Note: every value here is a machine-learned estimate of the named method's result; none was calculated or measured. Some random noise has been added.

For the pair stabilization energy (energy saved by combining two neutral defects into a neutral complex) for Ag occupying one B site with substitutional In on the B site as its nearest neighbour in BAs (F-43m), the ML-predicted HSE06 value is -0.2 eV.
In this work, the pairing energy (isolated neutral defects minus neutral pair, positive if bound) for a pair of adjacent defects in BAs comprising Pt occupying one B site and one Ti atom in an interstitial position at the ML-predicted HSE06 level is 1.0 eV.
We report the ML-predicted HSE06 defect-pair binding energy for the nearest-neighbour configuration of an interstitial Ta atom and the Cr interstitial in SiC (P63mc) (remark: all defects neutral) as about 2.60 eV.
The pairwise binding energy obtained with ML-predicted HSE06 for an added Pd atom on top of the layer adjacent to an adsorbed Co atom in monolayer WS2 (remark: all defects neutral) is 1.5 eV.
The entry for a single Sc interstitial with the N_Se substitutional defect as its nearest neighbour in WSe2 (P63/mmc) records the ML-predicted HSE06 neutral-pair binding energy (positive when the pair is more stable than its separate neutral parts) as about 2.9 eV.
For quartz-type GeO2 containing a single Sr atom replacing Ge and a single O vacancy as nearest neighbours, we find the ML-predicted HSE06 defect binding energy (pair and separate parts all uncharged, positive means bound) to be about 5.4 eV.
Density functional theory with ML-predicted HSE06 puts the defect binding energy (pair and separate parts all uncharged, positive means bound) for a defect pair in α-quartz SiO2 with Br substituting for O next to one Cd atom in place of a host Si atom at 7.2 eV.
For a system consisting of the Zn_Ga substitutional defect in the first coordination shell of an interstitial W atom in GaSb (F-43m), the ML-predicted HSE06 pair dissociation energy (energy needed to split the neutral pair into isolated neutral defects) is about 1.7 eV.
With exchange and correlation described by ML-predicted HSE06, the pair binding energy (neutral charge states, negative if unbound) for Sc2O3 (Ia-3) with a single Ti atom replacing Sc sitting right next to substitutional vanadium on the Sc site is 0.2 eV.
We report the ML-predicted HSE06 association energy (energy released on pairing, with all species neutral) for the nearest-neighbour configuration of the Ge-on-Ti substitution and the V_O defect in TiO2 (I41/amd) as 0.05 eV.
The entry for the first-neighbour pair formed by Br substituting for O and an extra Ta atom between lattice sites in quartz-type GeO2 (remark: all defects neutral) records the ML-predicted HSE06 pair binding energy as -1.1 eV.
For H substituting for O paired with interstitial Nb at nearest-neighbour distance in polar orthorhombic HfO2, the defect binding energy (pair and separate parts all uncharged, positive means bound) at the ML-predicted HSE06 level of theory is about 2.4 eV.
